Q: What does ML-DFT (r2SCAN) give for the HfSiO₄–Re₃Lu interface (remark: a learned potential made the glass; this method failed a lab check)?
A: The effective work function is 3.8 eV.

Q: What does ML-DFT (r2SCAN) give for the ZrO₂–crystalline Nb₃WC₄ interface (remark: a learned potential made the glass; this method failed a lab check)?
A: The effective work function is 4.1 eV.

Task: estimate the ML-DFT (r2SCAN) result for the SiO₂–Pt₃Ta interface (remark: a learned potential made the glass; this method failed a lab check).
Answer: effective work function 4.7 eV

Task: estimate the ML-DFT (r2SCAN) result for the Al₂O₃–Ti₃W interface (remark: a learned potential made the glass; this method failed a lab check).
Answer: effective work function 3.7 eV